Machine-learning estimates, not calculations

| Formula | Theory | Ideal work of separation [J m-2] |
|---|---|---|
| orthorhombic Cu3Ge(001) grown on MAX-phase Ti2GaN(0001) | ML-predicted r²SCAN+rVV10 | 4.13 |
| Fm-3m ZrN(100) on Pm-3m Sc3InN(110) | ML-predicted r²SCAN+rVV10 | 1.7 |
| hexagonal Nd(0001) grown on hexagonal NiSb(10-10) | ML-predicted r²SCAN+rVV10 | 2.49 |
| Cmcm Gd3NbO7(100) on P2/c ScTaO4(110) | ML-predicted r²SCAN+rVV10 | 2.11 |
| rhombohedral MgPSe3(0001) grown on cubic BaS(100) | ML-predicted r²SCAN+rVV10 | 0.34 |
| bcc Mo(110) grown on cubic ZrN(100) | ML-predicted r²SCAN+rVV10 | 3.21 |
| I41/amd ThSiO4(100) on Cmc21 Ag2GeS3(110) | ML-predicted r²SCAN+rVV10 | 0.76 |
| rhombohedral Bi(01-12) grown on cubic Cu3Au(100) | ML-predicted r²SCAN+rVV10 | 2 |